A fitted model's guesses for materials that may not exist:

ML-r²SCAN with HSE06's shift run on S0.34As0.23Te0.22Se0.21 glass (remark: a learned potential made the glass; this method failed a lab check) finished: estimated Tauc gap = 1.15 eV
ML-r²SCAN with HSE06's shift run on Ta0.56Hf0.24Si0.2O2.28 glass (remark: a learned potential made the glass; this method failed a lab check) finished: estimated Tauc gap = 4.91 eV
ML-r²SCAN with HSE06's shift run on amorphous Hf62Ta28P10 oxide (remark: a learned potential made the glass; this method failed a lab check) finished: estimated Tauc gap = 5.01 eV
ML-r²SCAN with HSE06's shift run on lanthanum hafnium oxynitride glass (Hf/(La+Hf) = 0.44, N/(N+O) = 0.1) (remark: a learned potential made the glass; this method failed a lab check) finished: estimated Tauc gap = 4.07 eV